Machine-learning estimates.

Compound; Space group; Theory; Wavenumber of the most intense infrared band [cm-1]
TlUO3; Pnma; ML-r2SCAN+U and HSE06; 452
francium potassium copper hydride FrKCuH3; C2/c, monoclinic; ML-r2SCAN+U and HSE06; 806
LaInCuBiSe5; Pm, monoclinic; ML-r2SCAN+rVV10 and r2SCAN; 126
As2Se3O12; Cmcm; ML-r2SCAN+rVV10 and r2SCAN; 681
Hf3Zn6In3As3N16; Imm2; ML-r²SCAN; 527
SiH4LiN3; P21/c; ML-r2SCAN+rVV10 and r2SCAN; 1364
V2TeWO9; R3m; ML-r²SCAN; 593
rubidium samarium sulfide RbSmS2; R-3m, rhombohedral; ML-r2SCAN+rVV10 and r2SCAN; 174
Ba2CaAlIn2Ge3H3; P6_3mc, hexagonal; ML-r²SCAN; 1031
cobalt indium oxide Co2In2O7; I4_1/amd, tetragonal; ML-r2SCAN+U and HSE06; 598
LaK2BiO2S2; P4mm; ML-r²SCAN; 237
Sr4Mn3ZrO12; R-3m; ML-r2SCAN+U and HSE06; 474
Rb14Mn7Cd2SeS15; Ibam; ML-r2SCAN+rVV10 and HSE06; 250
Bi2Pb3W14Se26S24; P2/c; ML-r2SCAN+rVV10 and r2SCAN; 323
aluminum copper tungsten oxide AlCuW2O8; P-1, triclinic; ML-r²SCAN; 673
NaBaAlS3; Pnma; ML-r²SCAN; 406
strontium barium cobalt oxide SrBa3Co4O12; Im-3, cubic; ML-r2SCAN+U; 512
CrZrTaO6; P42nm; ML-r2SCAN+U and HSE06; 375
SrMnP2O7; P-1, triclinic; ML-r2SCAN+U and HSE06; 1057
silver calcium osmium oxide AgCa3OsO6; R-3c, rhombohedral; ML-r2SCAN and HSE06; 524
Zn3BeSi2O8; R-3; ML-r²SCAN; 916
RbAsF6; R-3; ML-r²SCAN; 677
Nb5ZnGaNiO16; Cmmm, orthorhombic; ML-r2SCAN+U and HSE06; 242
Sr3Sc(RhO3)3; R-3; ML-r²SCAN; 543
La4N2O3; Pnnm; ML-r²SCAN; 196
copper gallium oxide CuGa2O4; I4_1/amd, tetragonal; ML-r2SCAN and HSE06; 399
thallium tungsten oxide TlWO3; I4, tetragonal; ML-r2SCAN+U and HSE06; 587
Ag2CdGeSe4; I-42m, tetragonal; ML-r²SCAN; 261
potassium yttrium tungsten oxide KYW2O8; C2/m, monoclinic; ML-r²SCAN; 640
zinc iron oxide ZnFe3O7; R-3, rhombohedral; ML-r2SCAN+U; 466
Si2OS3; P2/c, monoclinic; ML-r2SCAN+rVV10 and HSE06; 829
barium calcium zinc phosphide BaCaZnP2; Cmc2_1, orthorhombic; ML-r2SCAN+rVV10 and r2SCAN; 231